Q: What does ML-r2SCAN+rVV10 give for Pb(001) in contact with WSi2(001) (molybdenum disilicide type) (remark: this method failed a lab check)?
A: The work of separation is 1.4 J/m^2.

Task: estimate the ML-r2SCAN+rVV10 result for Ca(001) in contact with CaMoO4(001) (scheelite type) (remark: this method failed a lab check).
Answer: work of separation 1.6 J/m^2